Within ML-r2SCAN+rVV10, CsTlZnS3 (space group Cmcm) is found to have a F_vib including zero-point energy at 298 K of -41 meV atom⁻¹.